junction between InGaAs (56.25% In) and GaAs grown on In<sub>0.75</sub>Al<sub>0.25</sub>As(001)
functional: ML-HSE06+SOC
remark: this method failed a lab check
hole barrier from the first layer into the second: -0.19 eV

junction between GaAsSb (75% Sb) and In<sub>0.125</sub>Al<sub>0.0625</sub>Ga<sub>0.8125</sub>As grown on InP(001)
functional: ML-HSE06+SOC
remark: this method failed a lab check
hole barrier from the first layer into the second: 0.53 eV

junction between MgSTe (18.75% Te) and ZnSeTe (37.5% Te) grown on Si<sub>0.1875</sub>Ge<sub>0.8125</sub>(001)
functional: ML-HSE06+SOC
remark: this method failed a lab check
hole barrier from the first layer into the second: -1.03 eV

junction between GaSb and Zn<sub>0.4375</sub>Cd<sub>0.5625</sub>S<sub>0.3125</sub>Te<sub>0.6875</sub> grown on Al<sub>0.375</sub>Ga<sub>0.625</sub>Sb(001)
functional: ML-HSE06+SOC
remark: this method failed a lab check
hole barrier from the first layer into the second: 0.88 eV

junction between SiGe (3.125% Ge) and SiGe (21.875% Ge) grown on Si<sub>0.5</sub>Ge<sub>0.5</sub>(001)
functional: ML-HSE06+SOC
remark: this method failed a lab check
hole barrier from the first layer into the second: -0.09 eV

junction between In<sub>0.25</sub>Al<sub>0.125</sub>Ga<sub>0.625</sub>As and AlGaP (6.25% Al) grown on GaP(001)
functional: ML-HSE06+SOC
remark: this method failed a lab check
hole barrier from the first layer into the second: 0.79 eV

junction between AlAsP (6.25% P) and Al<sub>0.0625</sub>Ga<sub>0.9375</sub>As<sub>0.75</sub>Sb<sub>0.25</sub> grown on In<sub>0.3125</sub>Al<sub>0.25</sub>Ga<sub>0.4375</sub>As(110)
functional: ML-HSE06+SOC
remark: this method failed a lab check
hole barrier from the first layer into the second: -0.76 eV

Zn0.4375Cd0.5625Se/GaSb on InP(001)
functional: ML-HSE06+SOC
remark: this method failed a lab check
hole barrier from the first layer into the second: -1.67 eV

junction between AlGaSb (12.5% Al) and InAlP (50% In) grown on GaAs(001)
functional: ML-HSE06+SOC
remark: this method failed a lab check
hole barrier from the first layer into the second: 1.82 eV

In0.3125Ga0.6875As0.8125Sb0.1875/InP on InP(001)
functional: ML-HSE06+SOC
remark: this method failed a lab check
hole barrier from the first layer into the second: 0.65 eV

junction between ZnSSe (56.25% Se) and In<sub>0.125</sub>Al<sub>0.3125</sub>Ga<sub>0.5625</sub>As<sub>0.5625</sub>P<sub>0.4375</sub> grown on GaAs(001)
functional: ML-HSE06+SOC
remark: this method failed a lab check
hole barrier from the first layer into the second: -0.76 eV

In0.0625Ga0.9375P/In0.1875Al0.625Ga0.1875P on AlAs(001)
functional: ML-HSE06+SOC
remark: this method failed a lab check
hole barrier from the first layer into the second: 0.42 eV

junction between HgCdTe (37.5% Hg) and ZnCdTe (18.75% Zn) grown on CdTe(110)
functional: ML-HSE06+SOC
remark: this method failed a lab check
hole barrier from the first layer into the second: 0.18 eV

junction between InGaSb (6.25% In) and In<sub>0.625</sub>Al<sub>0.375</sub>As<sub>0.625</sub>P<sub>0.375</sub> grown on In<sub>0.5625</sub>Ga<sub>0.4375</sub>As(110)
functional: ML-HSE06+SOC
remark: this method failed a lab check
hole barrier from the first layer into the second: 1.25 eV

junction between In<sub>0.8125</sub>Ga<sub>0.1875</sub>As<sub>0.625</sub>P<sub>0.375</sub> and InP grown on GaAs<sub>0.125</sub>Sb<sub>0.875</sub>(001)
functional: ML-HSE06+SOC
remark: this method failed a lab check
hole barrier from the first layer into the second: 0.24 eV

junction between GaSb and In<sub>0.1875</sub>Ga<sub>0.8125</sub>As<sub>0.75</sub>Sb<sub>0.25</sub> grown on GaAs(001)
functional: ML-HSE06+SOC
remark: this method failed a lab check
hole barrier from the first layer into the second: 0.68 eV